Estimates, from a fitted model

compound | ML-estimated formation enthalpy [eV per atom]
BaSb2F12 = -2.80
Cd3Tl2Ti2P8O28 = -2.38
Na4Hg3Se5 = -0.74
Ga3IOF12 = -2.38
Si3Y = -0.43
Ti2K6Ge5O17 = -2.35
Nb0.77Ni12.23 = -0.06
La5Pt4 = -1.08